Estimates, from a fitted model

# ML-estimated ε_0; ML-estimated Debye temperature [K]
Cu4B6O13: 6.4 721
Ba2MgGe2S7: 9.0 251
Hg2PdSe3: 21.4 152
Pb0.525Sr0.475Zr0.53Ti0.47O3 (space group Pm-3m): 421 393
Na1.7Ag0.3MoO4: 7.4 331
Pr2NiGeO6: 18.6 471
Hf2N2O: 19.6 403
CaSr3Nb2S9: 23.4 288